Yb7PrV7CrO25 [P21/c, No. 14] by ML-r2SCAN+U -> largest phonon band gap 29 1/cm
Ca6FeIr2O12 [C2/m, No. 12] by ML-r2SCAN+U -> largest phonon band gap 34 1/cm
C18H10N4 [C2/c, No. 15] by ML-r2SCAN+rVV10 -> largest phonon band gap 1392 1/cm
olivine-type NaErGeO4 by ML-DFT-r2SCAN -> largest phonon band gap 129 1/cm
Mg(C2H8N2)(C2O4) [C2/m, No. 12] by ML-r2SCAN+rVV10 -> largest phonon band gap 1370 1/cm
Mn(AlF4)2 [C2/c, No. 15] by ML-r2SCAN+U+rVV10 -> largest phonon band gap 34 1/cm
Y2Ni2O7 [Fd-3m] by ML-r2SCAN+U -> largest phonon band gap 24 1/cm
AlPO3S [P1, No. 1] by ML-r2SCAN+rVV10 -> largest phonon band gap 193 1/cm
CaLaMnFeO6 [Pc, No. 7] by ML-DFT-r2SCAN -> largest phonon band gap 40 1/cm
Co23B6 [Fm-3m] by ML-DFT-r2SCAN -> largest phonon band gap 118 1/cm
Na3HfGaAgMoCl12 [Pc, No. 7] by ML-r2SCAN+rVV10 -> largest phonon band gap 27 1/cm
Ba2AuAs [R-3m, No. 166] by ML-r2SCAN+rVV10 -> largest phonon band gap 4 1/cm
KRuBrF3 [Pbca, No. 61] by ML-DFT-r2SCAN -> largest phonon band gap 52 1/cm
Mg2Ir5ZnB2 [P4/mbm] by ML-DFT-r2SCAN -> largest phonon band gap 131 1/cm
Ba2C [R-3m, No. 166] by ML-r2SCAN+rVV10 -> largest phonon band gap 515 1/cm
RbCuNpSe3 [Cmcm, No. 63] by ML-r2SCAN+rVV10 -> largest phonon band gap 12 1/cm